Output of a DFT surrogate for known or invented materials.

ML-r2SCAN+rVV10 predicts that orthorhombic Te2Cl2 (space group Fdd2) has an electron effective mass of 0.98 mₑ.
ML-r2SCAN gives a cubic Sm63Cs(111) slab (space group Fm-3m) an electron work function of 3.00 eV.
ML-r2SCAN gives triclinic lithium metaplumbate (Li2PbO3) (space group P-1) a clamped-ion permittivity ε_∞ computed with the r2SCAN functional of 4.51.
ML-r2SCAN predicts that cubic CuNi3Si8 (space group Pm-3m) has a resistivity ρ at 300 K of 7.7 μΩ·cm.
ML-r2SCAN gives Ta alloyed with Tc (T = 550 K) a grain boundary segregation free energy of -0.19 eV.
ML-r2SCAN+U gives trigonal BaZrP2O8 (space group P-3) an electron effective mass of 2.65 mₑ.
ML-HSE06 + SOC predicts that the HgCdS (Hg fraction 0.4375)/In0.125Al0.875As0.9375P0.0625 interface on AlP0.25Sb0.75(001) (remark: this method failed a lab check) has a conduction band step from Hg0.4375Cd0.5625S to In0.125Al0.875As0.9375P0.0625 of 1.07 eV.
ML-r2SCAN predicts that Ba in Al at 550 K has a grain boundary segregation free energy of -2.25 eV.
ML-r2SCAN+rVV10 gives Fm-3m NaCl (100)/P63mc AlN (10-10) (remark: this method failed a lab check) a work of separation per unit area of 0.71 J m⁻².
ML-r2SCAN+rVV10 with HSE06 band edges predicts that a substitutional K impurity at the Zn site in triclinic Re2CdZn3Se6S2 (space group P-1) (optimal growth conditions for forming the defect) (remark: further charges may be stable) has a formation energy ΔE_f with the Fermi level at the center of the bandgap of 1.69 eV.
ML-r2SCAN+rVV10 predicts that glassy 64.8TiO2-25.3ZrO2-6Ta2O5-3.8Al2O3 (mol%) (remark: a learned potential made the glass) has a formation energy per atom of -3.35 eV atom⁻¹.
ML-r2SCAN+rVV10 predicts that amorphous Zr47Y45Ba8 oxide (remark: a learned potential made the glass) has a density (d) of 5.31 g/cm^3.